hexagonal CrVS4 [P-6m2]; ML-r²SCAN+rVV10; mean sound speed: 3.16 km/s
rhombohedral Fe3AlSnS2 [R-3m]; ML-r2SCAN; mean sound speed: 3.27 km/s
tetragonal BaCa2AcAu [P4/mmm]; ML-r2SCAN; mean sound speed: 1.78 km/s
trigonal Zr15V3B2Pb2O42 [P3121]; ML-r2SCAN; mean sound speed: 3.53 km/s
Y3Pt7Ga2 [R-3m]; ML-r2SCAN; mean sound speed: 2.55 km/s
CuMg2V2O8 [Cm]; ML-r²SCAN+U; mean sound speed: 4.05 km/s
tetragonal Ir2PtZn9 [P4/mmm]; ML-r2SCAN; mean sound speed: 2.38 km/s
tetragonal HfPd6Ag [P4/mmm]; ML-r2SCAN; mean sound speed: 2.39 km/s
orthorhombic YCuOTe [Pmmn]; ML-r2SCAN; mean sound speed: 2.41 km/s
monoclinic Y2ZnCu2S5 [P21]; ML-r2SCAN; mean sound speed: 3.18 km/s
monoclinic AlCo3YO8 [C2/m]; ML-r²SCAN+U; mean sound speed: 4.47 km/s
tetragonal Gd3Fe3Bi2Sb4O24 [I4/mmm]; ML-r²SCAN+U; mean sound speed: 3.79 km/s
orthorhombic KVAs [Pnma]; ML-r2SCAN; mean sound speed: 2.33 km/s
hexagonal Hf3PdAu2Ga3 [P-62m]; ML-r2SCAN; mean sound speed: 2.54 km/s
orthorhombic HoCoPt [Pnma]; ML-r2SCAN; mean sound speed: 2.08 km/s
orthorhombic Na3GaP2 [Ibam]; ML-r2SCAN; mean sound speed: 2.94 km/s
tetragonal Ba4Sr9Hf4V2Ga8 [I4/mmm]; ML-r2SCAN; mean sound speed: 2.03 km/s
orthorhombic Ca4PdAg3 [Pmm2]; ML-r2SCAN; mean sound speed: 2.21 km/s
orthorhombic PrScAl7Cu25Si [Ima2]; ML-r2SCAN; mean sound speed: 3.18 km/s
rhombohedral Ta2CrSe2S4 [R3m]; ML-r²SCAN+rVV10; mean sound speed: 2.20 km/s
Y2Al2In3Sn [P4/mmm]; ML-r2SCAN; mean sound speed: 2.53 km/s
monoclinic RbWNbO5F2 [P21/c]; ML-r2SCAN; mean sound speed: 2.62 km/s
Nb2Co2GaSb [I-42d]; ML-r2SCAN; mean sound speed: 3.74 km/s
monoclinic Ti4Zn2In5 [P2/m]; ML-r2SCAN; mean sound speed: 3.25 km/s
orthorhombic CaHfNi10 [Pmmm]; ML-r2SCAN; mean sound speed: 3.41 km/s
tetragonal SrAl2PdGe [I4mm]; ML-r2SCAN; mean sound speed: 3.27 km/s
monoclinic Y6P5Te [C2/m]; ML-r2SCAN; mean sound speed: 3.96 km/s
hexagonal ScNiPd [P-62m]; ML-r2SCAN; mean sound speed: 2.69 km/s
tetragonal Y4GeRh3 [P4/mmm]; ML-r2SCAN; mean sound speed: 2.34 km/s
monoclinic CaAuInSn [C2/m]; ML-r2SCAN; mean sound speed: 2.01 km/s
orthorhombic CaLaAgTe2Se [Cmcm]; ML-r²SCAN+rVV10; mean sound speed: 2.10 km/s
tetragonal HfPdPt2 [P4/mmm]; ML-r2SCAN; mean sound speed: 2.80 km/s